These calculated values have been blurred a little, so none is exact

{"compound": "monoclinic HfO2", "space_group": "P21/c", "system": "extra Li atom between lattice sites next to the Y-on-Hf substitution", "method": "approximate HSE06", "energy lowering upon pairing, Y_Hf(-1) + Li_i(+1) → Y_Hf–Li_i(0) [eV]": 0.07}
{"compound": "silicon", "system": "Bi on Si's site next to interstitial C", "method": "approximate HSE06", "remark": "the host may rearrange around Bi_Si–C_i(0)", "(+1/0) level measured from the valence band maximum [eV]": 0.65}
{"compound": "4H-SiC", "system": "nearest-neighbor pair of germanium replacing a silicon atom and aluminum substituting for silicon", "method": "approximate HSE06", "complex binding energy, Al_Si(-1) + Ge_Si(0) → Al_Si–Ge_Si(-1) [eV]": -0.15}
{"compound": "InGaZnO4", "space_group": "P2/m", "system": "substitutional N on the O sublattice next to Si replacing a Ga atom, an ordered alloy", "method": "approximate HSE06", "remark": "the host may rearrange around N_O(+2)", "binding energy of the pair in charge state +3 [eV]": -0.09}
{"compound": "θ-Al2O3", "system": "F on O's site next to a vacancy of O", "method": "approximate HSE06", "+3/+1 thermodynamic level below the CBM [eV]": 3.92}